Surrogate-model predictions

quartz (SiO<sub>2</sub>) [#154], interstitial O complexed with Al incorporated on the Si sublattice by estimated HSE06 → pair binding energy (positive if bound) for Fermi energy at the valence band edge 1.77 eV
GaN, Cu at an interstitial site complexed with B incorporated on the Ga sublattice by ML-estimated HSE06 → pair binding energy (positive if bound) for neutral defects 0.83 eV
monoclinic HfO<sub>2</sub>, Hf vacancy complexed with Cd incorporated on the Hf sublattice by ML-predicted HSE06 (remark: shallow levels aren't counted) → E(6-/4-) - E<sub>VBM</sub> 2.65 eV
molybdenite (MoS<sub>2</sub>) [#194], K at an interstitial site complexed with Sc incorporated on the Mo sublattice by estimated HSE06 → pair binding energy (positive if bound) for (Sc<sub>Mo</sub>–K<sub>i</sub>)<sup>-</sup> formed from Sc<sub>Mo</sub><sup>2-</sup> + K<sub>i</sub><sup>+</sup> 0.88 eV
AlN, C incorporated on the N sublattice complexed with C incorporated on the Al sublattice by ML-estimated HSE06 (remark: shallow levels aren't counted) → E(2-/0) - E<sub>VBM</sub> 4.6 eV
sapphire (Al<sub>2</sub>O<sub>3</sub>), Be at an interstitial site complexed with Se incorporated on the O sublattice by ML-estimated HSE06 (remark: shallow levels aren't counted) → E(2+/3+) - E<sub>VBM</sub> 0.97 eV
4H-SiC [P63mc], Ag on C's site next to N on C's site by ML-HSE06 (remark: shallow levels aren't counted) → E(2-/-) - E<sub>VBM</sub> 2.29 eV
ordered Hf<sub>0.5</sub>Zr<sub>0.5</sub>O<sub>2</sub> [#7], Ta incorporated on the Zr sublattice complexed with Si incorporated on the Hf sublattice, ordered alloy by surrogate HSE06 → pair binding energy (positive if bound) for neutral defects 0.21 eV